These calculated values have been blurred a little, so none is exact

approximate HSE06 gives Se on the Si sublattice adjacent to Se occupying one Si site in silicon an association energy for Se_Si(0) + Se_Si(+1) → Se_Si–Se_Si(+1) of 1.64 eV.

approximate HSE06 predicts that Zn on the Ga sublattice next to a single Ca atom replacing Ga in wurtzite GaN (P63mc) (remark: the host may rearrange around Ca_Ga–Zn_Ga(+1)) has an energy gain upon Ca_Ga(+1) + Zn_Ga(0) → Ca_Ga–Zn_Ga(+1) of 0.85 eV.

approximate HSE06 gives a complex of the Fe-on-Ga substitution and one C atom in place of a host O atom at nearest-neighbour separation in β-Ga2O3 a binding energy of the +1 complex of 0.54 eV.

approximate HSE06 predicts that a nearest-neighbor pair of Si on the Zn site and N on the O site in wurtzite ZnO (P63mc) has a binding energy (positive if they attract) (Fermi level at the conduction band's bottom) of 1.66 eV.

approximate HSE06 gives a nearest-neighbor pair of a vacancy on the O site and Al substituting for Mg in rock-salt MgO a defect-pair binding energy for Al_Mg(+1) + v_O(0) → Al_Mg–v_O(+1) of 0.37 eV.

approximate HSE06 gives a Mg_Al substitution next to Si in place of one Al atom in wurtzite AlN a binding energy associated with Mg_Al(-1) + Si_Al(+1) → Mg_Al–Si_Al(0) of 0.75 eV.

approximate HSE06 predicts that the O_i defect directly beside a single H interstitial in monoclinic HfO2 (P21/c) has a binding energy (positive if they attract) (Fermi level at mid-gap) of 0.92 eV.

approximate HSE06 predicts that Hf on Ge's site next to Y on Ge's site in alpha-quartz GeO2 (remark: the host may rearrange around Hf_Ge–Y_Ge(+1); a lower state of Hf_Ge–Y_Ge(+1) may be missing; Y_Ge can rearrange into a lower defect; the host may rearrange around Y_Ge(+1)) has a fixed-charge binding energy for Hf_Ge(0) + Y_Ge(+1) → Hf_Ge–Y_Ge(+1) of 0.66 eV.

approximate HSE06 predicts that a single P atom replacing Si in the first coordination shell of P substituting for Si in zircon-type ZrSiO4 (remark: some electrons of P_Si–P_Si(-4) may be the host's own; P_Si–P_Si(-4) may not be converged; some electrons of P_Si(-3) may be the host's own) has an energy gain upon P_Si(-3) + P_Si(-1) → P_Si–P_Si(-4) of 0.16 eV.

approximate HSE06 gives N on O's site next to interstitial H in litharge-type SnO a neutral-state association energy of 1.05 eV.

approximate HSE06 predicts that an O_i interstitial beside zirconium on the indium site in bixbyite In2O3 has a binding energy of the -1 complex of 1.51 eV.

approximate HSE06 gives C occupying one Si site next to substitutional Ga on the Si site in low quartz (SiO2) (remark: the host may rearrange around C_Si–Ga_Si(+1)) an energy gain upon C_Si(+1) + Ga_Si(0) → C_Si–Ga_Si(+1) of 0.78 eV.